formula & space group & case & theory & remark & result \\
\hline
Ni$_{15}$O$_{13}$Rh$_4$Se$_2$ & P2$_1$ & - & ML-r2SCAN & - & mean atomic volume 10.9 Å³ per atom \\
Mg3HgSe4 & P-43m & Se on Hg's site & ML-HSE06 & further charges may be stable & charge-state transition level (0/-) under the CBM 0.37 eV \\
Y$_3$Al$_5$O$_{12}$(110) [Ia-3d] covered by KSmS$_2$(10-14) [R-3m] & - & - & ML-r2SCAN+rVV10 & - & interface dipole barrier 0.72 eV \\
Au$_3$O$_7$Sr$_6$Ti$_2$ & P2$_1$/c & - & ML-r2SCAN+rVV10 & - & magnetization M 0.001 Bohr magnetons per atom \\